Estimates, from a fitted model

For each compound: ML-estimated elastic modulus E [GPa]; ML-estimated thermal conductivity [W/(m K)]; ML-estimated bulk modulus K [GPa]
W₀.₉₇Mo₀.₀₃O₂ = 284 13.9 270
Bi₃Mg₅ = 35.9 1.45 38
Si₆Fe₅ = 298 8.9 180
Cu₄Mg₈Tm = 83 40.7 60
SnZr₄OCs₄ = 29.5 1.00 24
Mo₀.₉Cr₀.₁C₀.₈₇ (space group #225) = 474 25.1 330
Ba₀.₇₈La₀.₂₂TiO₃ = 191 2.05 130
Sr6Ga23 = 70 25.1 57
Ti₂Fe₀.₂Mn₀.₈N = 259 11.4 190
Fe₀.₁₃Co₀.₈₇ = 205 116 180
Cu₀.₉₅Mn₀.₀₅ (space group #225) = 134 131 140
Cr₀.₈₇Fe₀.₁₃ = 282 11.9 190
Ni₂.₈₄Ge₀.₂Pt₀.₈₈Nb₀.₀₈ = 210 26.1 220
Hf₀.₁₉Ti₀.₈₁ = 117 17.1 100
GaRh₃C (space group #221) = 209 4.08 230
AlY₃Ge₄O₁₄ = 159 3.36 150
Ta₃.₈₆Ti₄.₁₄O₀.₀₂ = 87 14.6 140
Ti₀.₇₇V₀.₂₃C = 474 31.6 250
HfSi₂CaTe₇ = 37.6 0.70 26
CoH4C5N3 = 24.5 3.15 20
Yb1.46Sc0.54Ge2O7 = 175 3.47 150
Ni0.01Mn0.99 = 182 5.9 130
As₀.₁P₀.₉ = 54 9.0 27
Bi₃Gd = 45.6 14.8 52
GaCu = 132 69 110
Cs0.75Rb0.25 = 2.06 18.8 2.2
Mo₂P₃ = 276 17.1 200
TiZnSb = 129 13.3 80
Ti₀.₃₇Zr₀.₆₃B₂ = 537 101 240
Eu₂Br₂Se = 44.1 1.35 33
CoHf₆SiC₄ = 312 14.4 200
Si₀.₂Ge₀.₈C₁.₀₁₇B₀.₀₁₉ = 344 89 180